We used a machine-learned model to estimate what the named method would give for every value below; these are not calculations or measurements. Some random noise has been added.

Based on ML-estimated r2SCAN, the work of separation (relaxed, with the impurity staying on whichever surface gives the lower energy) for the Mo(110)-on-Sr-ended orthorhombic perovskite-type SrHfO3(010) interface carrying 1/4 ML of Zr (remark: not checked against measurements) is estimated at about 1.2 J/m².
The interfacial work of separation (both surfaces relaxed, impurity retained by the one that binds it more strongly) for the TiAl(101)/TaN-ended Ta2N(11-21) (ε-Fe2N structure) interface with 0.56 ML of Ti (remark: not checked against measurements), according to ML-estimated r2SCAN, is 3.5 J/m².
If you need the relaxed adhesion energy (work per area to split the interface, minimized over which surface keeps the impurity) for a film of Ta(110) on Ti5Si3(10-10) (Mn5Si3 structure) with 6.6e14 N atoms per square centimetre at the interface (remark: not checked against measurements), ML-estimated r2SCAN gives 3.6 J/m2.
In ML-estimated r2SCAN+rVV10, the work of adhesion (energy per area to part the interface into relaxed surfaces, leaving the impurity where the energy is lower) associated with Cd(0001) bonded to B-ended aluminium diboride-type HfB2(0001) with 3.9 atoms of H per square nanometre in between (remark: this method has passed no lab check, and failed one on pairs that react) is 1.6 J/m2.
Property: impurity-modified work of separation; system: a film of Ni(001) on Y2SiO5(-111) (X2 oxyorthosilicate structure) with Cr at 1/4 monolayer coverage at the interface (remark: not checked against measurements); ML-estimated r2SCAN value: 1.2 J/m2.
In the case of Nb(110) on rock salt-type MgO(001) with H at a dose of 5.7e14 cm^-2 where the two meet (remark: not checked against measurements), the relaxed work of adhesion from ML-estimated r2SCAN is about 0.5 J/m2.
Q: What is the ML-estimated r2SCAN relaxed adhesion energy (work per area to split the interface, minimized over which surface keeps the impurity) for TiAl(101) in contact with polar orthorhombic hafnia-type HfO2(210) across an interface containing Si at a coverage of 1/4 ML (remark: not checked against measurements)? A: 0.83 J/m².
For reference, the ML-estimated r2SCAN+rVV10 separation energy per unit area (after relaxation, impurity kept on the side that minimizes the energy) for the CuAu(101)-on-Cu2O(111) (cuprite structure) interface carrying Cl at a dose of 1.1e15 cm^-2 (remark: this method failed a lab check: a work of adhesion's change between two substrates) is about 1.5 J/m².
For the film-substrate work of separation (including relaxation, with the impurity remaining on the surface where it is more stable) for the Re(0001)/monoclinic tungsten trioxide-type WO3(010) boundary decorated with Cl at a coverage of 0.53 ML (remark: this method failed a lab check: a work of adhesion's change between two substrates), the ML-estimated r2SCAN+rVV10 value is 0.36 J/m².
